These calculated values have been blurred a little, so none is exact

approximate HSE06 gives a N-on-C substitution paired with Si on the C site (N(C)–Si(C)) in 4H-SiC a pairing energy (N(C)^+ + Si(C)^0 ⇌ (N(C)-Si(C))^+, energy released on pairing) of 0.53 eV.
approximate HSE06 predicts that F on O's site next to Li on Ga's site in β-Ga2O3 in C2/m has a pairing energy (Fermi level at the conduction band minimum, energy released on pairing) of 1.78 eV.
approximate HSE06 gives a Te-on-As substitution paired with a Ga vacancy defect (Te(As)–Vac(Ga)) in zincblende GaAs an acceptor ionization energy (0/−) of -0.3 eV.
approximate HSE06 gives N on O's site next to interstitial H in θ-Al2O3 in C2/m a pairing energy (N(O)^- + H(i)^- ⇌ (N(O)-H(i))^2-, energy released on pairing) of -1.03 eV.
approximate HSE06 gives an O vacancy defect (Vac(O)) in o-HfO2 in Pca21 a transition level ε(+/0) measured from the VBM of 4.35 eV.
approximate HSE06 gives B on Be's site next to Li on Be's site in wurtzite BeO in P63mc (remark: some electrons of B_Be–Li_Be(-4) may be the host's own; B_Be–Li_Be(-4) may not be converged; B_Be–Li_Be(-6) can rearrange into a lower defect; some electrons of B_Be–Li_Be(-6) may be the host's own; B_Be–Li_Be(-6) may not be converged) a transition level ε(4−/6−) measured from the VBM of 9.23 eV.
approximate HSE06 gives a C-on-Si substitution paired with a Cu interstitial (C(Si)–Cu(i)) in alpha-quartz SiO2 (remark: C_Si–Cu_i can rearrange into a lower defect) a pairing energy (C(Si)^0 + Cu(i)^0 ⇌ (C(Si)-Cu(i))^0, energy released on pairing) of 1.82 eV.
approximate HSE06 gives a Ca-on-Zr substitution paired with a La-on-Zr substitution (Ca(Zr)–La(Zr)) in monoclinic ZrO2 in P21/c a pairing energy (Fermi level in the middle of the gap, energy released on pairing) of -0.07 eV.
approximate HSE06 gives a W-on-Hf substitution paired with a Zr vacancy defect (W(Hf)–Vac(Zr)) in HfZrO4 in Pc (atomically ordered alloy) (remark: v_Zr can rearrange into a lower defect; a level of W_Hf–v_Zr may be missing) a pairing energy (Fermi level in the middle of the gap, energy released on pairing) of 2.11 eV.
approximate HSE06 predicts that a Ga-on-Sn substitution paired with a Ga-on-Sn substitution (Ga(Sn)–Ga(Sn)) in rutile SnO2 in P42/mnm has a pairing energy (neutral pair from neutral constituents, energy released on pairing) of 0.65 eV.
approximate HSE06 predicts that an In-on-Ga substitution paired with a Li-on-Ga substitution (In(Ga)–Li(Ga)) in α-GaN has an acceptor ionization energy (0/−) of 0.71 eV.
approximate r²SCAN predicts that Al migration by the interstitial mechanism in Si3N4 in P63/m (β-phase, charge +1) has a migration energy (Em) parallel to [0 0 1] of 0.86 eV.